crystal; symmetry; theory; estimated Eg [eV]
Sr2Sc4Re3NiAg10; P4/mmm, No. 123; ML-r2SCAN; 0.00
Pt6Al3Ge2B2; P-62m; ML-r2SCAN; 0.00
LiFe2Hg; I4/mmm, No. 139; ML-r2SCAN; 0.00
C9H18Cl4N3O2P3; P-1, No. 2; ML-r²SCAN+rVV10; 4.65
Ta2Mn3Ge; P-3m1, No. 164; ML-r2SCAN; 0.00
Hf2CuSn6; Amm2, No. 38; ML-r2SCAN; 0.00
Ba6Ag3O; Cmc21; ML-PBEsol; 0.00
TlHSO4; P21/m, No. 11; ML-r²SCANh; 5.76